Estimated by a model fitted to DFT

KLaO2(10-14)/magnesium titanate (01-12) junction
functional: estimated r2SCAN+rVV10
ideal work of separation: 1.86 J/m^2